At the ML-r2SCAN level, the NiAs2/Ge(100) interface shows an interface energy of 0.92 J/m².

According to ML-r2SCAN+rVV10, the (10-11) surface of In10Bi10Sb3Te17 (space group P-62m) has a surface energy of 0.44 J/m².

At the ML-r2SCAN level, Pt6In4Sc3Ca (space group P21/m, no. 11) shows a predicted band gap of 0.00 eV.

According to an ML model of a dielectric-dependent hybrid + spin-orbit coupling, the PbTiO3/AgNbO3 heterojunction, pseudomorphic on LaYO3(001) (remark: this method failed a lab check) has a hole barrier from the first layer into the second of 0.25 eV.

At the ML-r2SCAN level, ZnBa2B6O12(-113) surface (space group P-1, no. 2) (from the bulk band edges) shows an ionization potential of 6.74 eV.

According to ML-r2SCAN, Mg4MoNb (space group Pmmm, no. 47) has a plasma frequency of 3.95 eV.

According to ML-r2SCAN, neutral V(Ir) in Zr12Si9Ni2Ir16 (space group Imm2, no. 44) (Ir-rich) has a defect formation energy of 0.98 eV.

At the ML-r2SCAN level, Sn4Cu4YLa (space group P4mm, no. 99) shows a plasma frequency of 4.19 eV.

At the ML-r2SCAN level, TiMn6Cr (space group Amm2) shows a predicted band gap of 0.00 eV.

According to ML-r2SCAN, Cd6Mg3YLiTe11 (space group I-4, no. 82) has a hole mass of 1.01 m_e.

According to ML-r2SCAN, BeB2ON2(190) surface (space group Cmc21, no. 36) has an ionization potential of 6.58 eV.

At the ML-HSE06 level, PaLa3K4S8 (space group R-3m, no. 166) shows a predicted band gap of 0.00 eV.

According to ML-r2SCAN+rVV10, hexagonal LaZn5(10-10)/hexagonal MoTe2(0001) (remark: this method failed a lab check) has a work of separation of 0.85 J/m².

According to ML-r2SCAN, the (11-22) surface of Zr3TiTe4 (space group P-6m2) has a surface energy of 0.99 J/m².

At the ML-r2SCAN level, the crystalline Nb3HfC4/a-Al2O3 interface, interfacial oxygen 2 nm⁻² (remark: a learned potential made the glass; this method failed a lab check) shows an effective work function of 5.01 eV.

At the ML-r2SCAN level, Al3RhCo2 (space group P4/mmm, no. 123) shows an energy of formation of -0.73 eV per atom.

At the ML-HSE06 level, KCsSiN2 (space group Cmc21, no. 36) shows a predicted band gap of 2.83 eV.

According to ML-HSE06, InCuTeS (space group Cc, no. 9) has a predicted band gap of 1.13 eV.

According to ML-r2SCAN, a (010) slab of uranyl oxide (UO3) (space group Cc, no. 9) has a surface energy of 0.68 J/m².

At the ML-r2SCAN level, MoGdNd2O6(110) surface (space group P21/c, no. 14) shows a surface energy of 1.35 J/m².

At the ML-r2SCAN+rVV10 level, SiC4N4H10 (space group C2/c, no. 15) shows a shear modulus of 5.9 GPa.

At the ML-r2SCAN+rVV10 with HSE06 band edges level, the Hf(0001)/monolayer PbI2 junction (remark: this method failed a lab check) shows an electron barrier of 1.18 eV.

At the ML-r2SCAN level, ZnHf2La2 (space group Immm, no. 71) shows a resistivity at 300 K of 104 μΩ cm.

According to ML-r2SCAN, neutral V(Mg) in Ga2MgN2 (space group P3m1, no. 156) (Mg-rich) has a defect formation energy of 3.02 eV.

At the ML-r2SCAN level, AgRb4F7 (space group C2/m, no. 12) shows a predicted band gap of 0.89 eV.

At the ML-r2SCAN on a learned potential's paths level, Sb migration by the vacancy mechanism in Ba9Ca4Sb14Au14 (space group Pmma) (path: the easiest) shows a migration barrier of 1.03 eV.

According to ML-r2SCAN+rVV10 with HSE06 band edges, the Pd(100)/monolayer MoSe2 junction (remark: this method failed a lab check) has an electron barrier of 0.99 eV.

At the ML-r2SCAN level, Sr8Ca4P7Au2 (space group R-3m, no. 166) shows an energy of formation of -1.20 eV per atom.

According to ML-r2SCAN, Al3Au4Cu2 (space group C2/c, no. 15) has a plasma frequency of 5.82 eV.

At the ML-HSE06 + spin-orbit coupling level, the In0.4375Ga0.5625As0.9375Sb0.0625/InAs0.5625P0.4375 heterojunction, pseudomorphic on AlAs0.3125Sb0.6875(001) (remark: this method failed a lab check) shows a hole barrier from the first layer into the second of 0.32 eV.

According to ML-r2SCAN+rVV10, amorphous Hf62W25Ge7Ti6 oxide (remark: a learned potential made the glass) has a density of 7.51 g/cm³.

At the ML-r2SCAN on a learned potential's paths level, migration of the calcium vacancy in calcium zirconium oxide (CaZrO3) (space group Pbam, no. 55) (ion charge: 2, path: the easiest) shows a migration barrier of 2.47 eV.